According to ML-r2SCAN, hexagonal SrMn$_2$Ni$_{12}$Ir$_3$Rh (P$\bar{6}$m2) has an elastic constant C$_{12}$ of 130 GPa.